Estimates for ideal, clean interfaces

Q: What does ML-predicted r2SCAN+rVV10 give for P2_1/c LaTaO4(100) on Ia-3 Y2O3(110)?
A: The W_sep is 2.43 J m⁻².

Q: What does ML-predicted r2SCAN+rVV10 give for Pm-3m LuPd(110) on I-42d AgInSe2(110) (remark: this method failed a lab check: work of separation)?
A: The W_sep is 1.83 J m⁻².

Q: What does ML-predicted r2SCAN+rVV10 give for monazite-type LaPO4(001) with a Rh(001) overlayer (remark: this method failed a lab check: a work of adhesion's change between two substrates)?
A: The W_sep is 1.02 J m⁻².

Q: What does ML-predicted r2SCAN+rVV10 give for P4_132 Mo3Al2C(110) on Cmc2_1 ZrGeTe4(010) (remark: this method failed a lab check: work of separation)?
A: The W_sep is 1.24 J m⁻².